Machine-learning estimates, not calculations

Formula  Method  Remark  Result
TaN(100) [Fm3̄m]/Cr(100) [Im3̄m] junction  ML-r2SCAN+rVV10  -  work per unit area to separate the interface into two free surfaces 2.26 J/m2
LaPt₂(110) [Fd3̄m]/RhTe(101̄0) [P6₃/mmc] junction  ML-r2SCAN+rVV10  -  work per unit area to separate the interface into two free surfaces 2.01 J/m2
Fm-3m Ir(100) on R3m InSe(0001)  ML-r2SCAN+rVV10  this method failed a lab check: work of separation  work per unit area to separate the interface into two free surfaces 1.47 J/m2
P63/mmc Ru(10-11) on I41/amd GdVO4(110)  ML-r2SCAN+rVV10  this method failed a lab check: work of separation  work per unit area to separate the interface into two free surfaces 1.55 J/m2
Zn(0001) [P6₃/mmc]/AcH₂(110) [Fm3̄m] junction  ML-r2SCAN+rVV10  -  work per unit area to separate the interface into two free surfaces 1.27 J/m2
P4/mmm MnPd(110) on P63/mmc CaIn2P2(10-10)  ML-r2SCAN+rVV10  this method failed a lab check: work of separation  work per unit area to separate the interface into two free surfaces 1.6 J/m2
PtSb(101̄1) [P6₃/mmc]/TlBr(110) [Pm3̄m] junction  ML-r2SCAN+rVV10  this method failed a lab check: work of separation  work per unit area to separate the interface into two free surfaces 0.72 J/m2
P-62m Pd2Si(10-10) on I41/amd YSi2(103)  ML-r2SCAN+rVV10  -  work per unit area to separate the interface into two free surfaces 2.61 J/m2
Co(0001)–CrB-structured NbB(010) interface  ML-r2SCAN+rVV10  this method has passed no lab check, and failed one on pairs that react  reversible work per unit area to separate the interface into two free surfaces 4.4 J/m2
WSi₂(001) [I4/mmm]/ZnO(0001)B [P6₃mc] junction  ML-r2SCAN+rVV10  this method failed a lab check: work of separation  work per unit area to separate the interface into two free surfaces 2.51 J/m2
Ti₅Al₂C₃(0001) [R3̄m]/LaAlO₃(0001) [R3̄c] junction  ML-r2SCAN+rVV10  this method failed a lab check: work of separation  work per unit area to separate the interface into two free surfaces 2 J/m2
YCuO₂(112̄0) [P6₃/mmc]/ZnGa₂O₄(100) [Fd3̄m] junction  ML-r2SCAN+rVV10  -  work per unit area to separate the interface into two free surfaces 1.92 J/m2
SrSb₂O₆(112̄0) [P3̄1m]/Al₄CO₄(110) [Cmc2₁] junction  ML-r2SCAN+rVV10  -  work per unit area to separate the interface into two free surfaces 2.28 J/m2
Ru₂Si(010) [Pnma]/SiC(110) [F4̄3m] junction  ML-r2SCAN+rVV10  this method failed a lab check: work of separation  work per unit area to separate the interface into two free surfaces 3.8 J/m2
ThOS(001) [P4/nmm]/Si(110) [Fd3̄m] junction  ML-r2SCAN+rVV10  -  work per unit area to separate the interface into two free surfaces 1.11 J/m2
R-3m PdCoO2(01-12) on Pbcm CaNb2O4(010)  ML-r2SCAN+rVV10  this method failed a lab check: work of separation  work per unit area to separate the interface into two free surfaces 1.51 J/m2
Cu(110) [Fm3̄m]/CsGeI₃(112̄0) [R3m] junction  ML-r2SCAN+rVV10  this method failed a lab check: work of separation  work per unit area to separate the interface into two free surfaces 1.06 J/m2
Pd(111) [Fm3̄m]/SmSI(0001) [R3̄m] junction  ML-r2SCAN+rVV10  this method failed a lab check: work of separation  work per unit area to separate the interface into two free surfaces 0.6 J/m2
Sc₂C(011̄1) [P3̄m1]/Nb(110) [Im3̄m] junction  ML-r2SCAN+rVV10  -  work per unit area to separate the interface into two free surfaces 2.99 J/m2
LaRhO₃(001) [Pnma]/InF₃(011̄2) [R3̄c] junction  ML-r2SCAN+rVV10  -  work per unit area to separate the interface into two free surfaces 1.85 J/m2
Ru(101̄1) [P6₃/mmc]/Sn(110) [I4₁/amd] junction  ML-r2SCAN+rVV10  -  work per unit area to separate the interface into two free surfaces 3.22 J/m2
P63/mmc Zr(10-11) on F-43m InAs(100)  ML-r2SCAN+rVV10  this method failed a lab check: work of separation  work per unit area to separate the interface into two free surfaces 2.96 J/m2
PtSi(100) [Pnma]/W(100) [Pm3̄n] junction  ML-r2SCAN+rVV10  -  work per unit area to separate the interface into two free surfaces 4.65 J/m2
Pt(111) on W2B(101) (CuAl2 structure)  ML-r2SCAN+rVV10  this method has passed no lab check, and failed one on pairs that react  reversible work per unit area to separate the interface into two free surfaces 5.25 J/m2
Zr(0001) [P6₃/mmc]/Co₂MnSi(110) [Fm3̄m] junction  ML-r2SCAN+rVV10  -  work per unit area to separate the interface into two free surfaces 4.25 J/m2
Fm-3m ZrB12(100) on Fm-3m CdO(100)  ML-r2SCAN+rVV10  this method failed a lab check: work of separation  work per unit area to separate the interface into two free surfaces 1.84 J/m2
Pm-3m ThTe(100) on R-3m NaYS2(0001)  ML-r2SCAN+rVV10  this method failed a lab check: work of separation  work per unit area to separate the interface into two free surfaces 0.72 J/m2
PdTe₂(0001) [P3̄m1]/Th(110) [Fm3̄m] junction  ML-r2SCAN+rVV10  -  work per unit area to separate the interface into two free surfaces 2.54 J/m2
ThP(100) [Fm3̄m]/TmTl(100) [Pm3̄m] junction  ML-r2SCAN+rVV10  -  work per unit area to separate the interface into two free surfaces 1.93 J/m2
P42/nmc HfO2(001) on Pnma Cd2GeAs4(001)  ML-r2SCAN+rVV10  -  work per unit area to separate the interface into two free surfaces 0.66 J/m2
TiSi(001) [Pnma]/YPd₃(110) [Pm3̄m] junction  ML-r2SCAN+rVV10  -  work per unit area to separate the interface into two free surfaces 3.4 J/m2
Co(101̄0) [P6₃/mmc]/HfO₂(100) [Pca2₁] junction  ML-r2SCAN+rVV10  this method failed a lab check: work of separation  work per unit area to separate the interface into two free surfaces 1.6 J/m2